Approximate values: calculated results with some random noise added.

The approximate r2SCAN (Ansatz, on a learned potential's structure, coarse mesh) result for the segregation energy per point defect of a Σ3 twist (110) grain boundary in Mo with C in hole 2 is about -1.07 eV.
With the approximate r2SCAN meta-GGA functional, the binding energy ((v_Se–v_Se)[4+] formed from v_Se[2+] + v_Se[2+], positive means attraction) for a selenium divacancy (v_Se–v_Se) in zinc-blende ZnSe works out to -1.4 eV.
For a system consisting of Pt migration by the interstitial mechanism in ZnTe (F-43m, zinc-blende, charge 0), the approximate HSE06 hybrid DFT three-dimensional migration energy is about 0.41 eV.
Going by approximate HSE06 + SOC, the valence band offset ΔE_v (positive if lower in In₀.₈₇₅Al₀.₁₂₅As) for the InP/InAlAs (In fraction 0.875) heterojunction grown on InP(001) should be -0.47 eV.
[approximate r2SCAN meta-GGA] The lowest total energy found for defects 3.45 Å apart minus that of the nearest pair in the +2 charge state for a fluorine-on-oxygen substitution next to an arsenic-on-germanium substitution (F_O–As_Ge) in rutile germanium(IV) oxide (P4₂/mnm) is -0.36 eV.
Entry for phosphorus diffusing interstitially in hexagonal lanthanum sesquioxide (5+ charge state) (remark: The lowest form's or the saddle's largest moves, in the smaller cell and then in HSE06, add up to over 0.8 Å, so HSE06's value is less sure): approximate r2SCAN meta-GGA migration energy barrier E_m parallel to the (0 0 1) plane = 2.23 eV.
The conduction band offset ΔE_c (positive if lower in Ge₂As₂Te₅) for R-3m BaGeF6(11-20) on P-3m1 Ge2As2Te5(0001), according to approximate r2SCAN+rVV10 with HSE06 band edges, is 2.36 eV.
With the approximate r2SCAN with HSE06 band edges functional, the E_c − E_F at the interface for InAs(110) with a Sb overlayer (remark: this method failed a lab check: a barrier's change between two contacts on one III–V crystal; this method failed a lab check: a barrier's change between two nitrides or other such compounds on Si or Ge) works out to about -0.83 eV.
